Estimated by a model fitted to DFT

* tetragonal SnO$_{2}$(100)/α-BiNbO$_{4}$(110) interface: ML-predicted r²SCAN+rVV10 work of interfacial separation 1.58 J m⁻²
* orthorhombic W$_{2}$C(010)/tetragonal BaTe$_{3}$(100) interface: ML-predicted r²SCAN+rVV10 (remark: this method failed a lab check: work of separation) work of interfacial separation 2.46 J m⁻²
* cubic NiAl(111)/cubic CaO(100) interface: ML-predicted r²SCAN+rVV10 (remark: this method failed a lab check: work of separation) work of interfacial separation 1.42 J m⁻²
* K(110) on top of Na$_{2}$O(110) (antifluorite structure): ML-predicted r²SCAN+rVV10 (remark: this method failed a lab check: a work of adhesion's change between two substrates) work of separation (WoS) 0.46 J m⁻²
* cubic YH$_{2}$(111)/marcasite-type CuSe$_{2}$(010) interface: ML-predicted r²SCAN+rVV10 work of interfacial separation 2.47 J m⁻²
* hexagonal Mg(0001)/rhombohedral Pt$_{2}$Te$_{3}$(0001) interface: ML-predicted r²SCAN+rVV10 work of interfacial separation 0.73 J m⁻²
* tetragonal Pd$_{4}$Se(001)/hexagonal GaN(10$\bar{1}$0) interface: ML-predicted r²SCAN+rVV10 (remark: this method failed a lab check: work of separation) work of interfacial separation 2.33 J m⁻²
* orthorhombic BaI$_{2}$(101)/orthorhombic InGaN$_{2}$(110) [wurtzite (10-10)] interface: ML-predicted r²SCAN+rVV10 work of interfacial separation 0.84 J m⁻²
* rhombohedral SrCN$_{2}$(11$\bar{2}$0)/tetragonal Ba$_{2}$HfS$_{4}$(110) interface: ML-predicted r²SCAN+rVV10 work of interfacial separation 0.59 J m⁻²
* Pm-3m TaIr3(100) on Pm-3m Na3OCl(100): ML-predicted r²SCAN+rVV10 (remark: this method failed a lab check: work of separation) work of interfacial separation 2.31 J m⁻²
* B2 TiTc(100)/orthorhombic PtGeSe(100) interface: ML-predicted r²SCAN+rVV10 (remark: this method failed a lab check: work of separation) work of interfacial separation 3.18 J m⁻²
* orthorhombic Si$_{2}$CN$_{4}$(100)/tetragonal CuGaTe$_{2}$(110) interface: ML-predicted r²SCAN+rVV10 work of interfacial separation 0.47 J m⁻²